Output of a DFT surrogate

| crystal | space group | case | method | result |
|---|---|---|---|---|
| LaSc3S6 | R-3 | - | ML-r2SCAN+rVV10 | predicted band gap E_g 2.19 eV |
| PtMn3C | Pm-3m, No. 221 | (100) surface | an ML model of the study of adsorption in HSE06 (starting from r2SCAN's structures) | H adsorption energy (HSE06) -0.55 eV |
| P3221 SiO2(10-10) on P-6m2 InSe(0001) | - | - | ML-r2SCAN+rVV10 with HSE06 band edges | valence band offset ΔE_v (positive if lower in InSe) -3.45 eV |
| silver bromide (AgBr) | Fm-3m, No. 225 | (100) surface | ML-r2SCAN meta-GGA | E_vac − E_VBM 5.70 eV |